Rough figures, taken from calculations and perturbed at random

* wurtzite GaN, H_i-H_i pair: approximate HSE06 binding energy in the neutral charge state 2.24 eV
* InGaZnO4 in P2/m, first-neighbour pair formed by Si occupying one Ga site and a vacancy left by a missing Zn atom, an ordered alloy: approximate HSE06 energy gain upon Si_Ga(+1) + v_Zn(-2) → Si_Ga–v_Zn(-1) 0.81 eV
* θ-Al2O3, vacancy of Al next to interstitial H: approximate HSE06 (remark: v_Al–H_i(-4) may not be converged; v_Al(-3) may not be converged) Fermi-level-dependent binding energy at the conduction band's bottom -0.65 eV
* C in Fd-3m, Si_C-V_C complex: approximate HSE06 binding energy of the complex formed via Si_C(0) + v_C(0) → Si_C–v_C(0) 4.88 eV
* cubic GaP, Si_Ga-Zn_Ga complex: approximate HSE06 binding energy (positive if they attract) (Si_Ga(+1) + Zn_Ga(-1) → Si_Ga–Zn_Ga(0)) 0.48 eV
* zinc-blende GaAs in F-43m, extra Li atom between lattice sites paired with a single In atom replacing Ga at nearest-neighbour distance: approximate HSE06 binding energy (positive if they attract) (Fermi level at mid-gap) 0.07 eV
* hafnon (HfSiO4), Al in place of one Si atom next to substitutional P on the Si sublattice: approximate HSE06 (remark: Al_Si–P_Si(-4) has rearranged away from the named sites; some electrons of Al_Si–P_Si(-4) may be the host's own; some electrons of P_Si(-3) may be the host's own) pair binding energy (Al_Si(-1) + P_Si(-3) → Al_Si–P_Si(-4)) -0.85 eV
* monoclinic Ga2O3, C on the O sublattice and substitutional Zr on the Ga site on neighbouring sites: approximate HSE06 neutral binding energy -0.42 eV